C8H16CuMg6O7 in P-1; ML-r2SCAN+rVV10; magnetic moment per atom: 0.001 μ_B/atom
Ba2PbGeO5 in P21; ML-r²SCAN; κph,min: 0.613 W/(m·K)
Zr2Al3Ge3 (zirconium aluminum germanide) in P-4m2; ML-r²SCAN; CIELAB lightness: 80.6
Ag7SbS6 in P213; ML-r²SCAN; estimated smallest direct gap: 0.78 eV